Estimates for ideal, clean interfaces

1. CoAl (110)–Sr-terminated SrHfO3 (101) (orthorhombic perovskite type) interface: ML-predicted r²SCAN+rVV10 (remark: this method failed a lab check: a work of adhesion's change between two substrates) interfacial work of separation 1.24 J/m²
2. I4/mcm Pt3Ge (101)/P6/mmm HfB2 (0001): ML-predicted r²SCAN+rVV10 interfacial work of separation 5.71 J/m²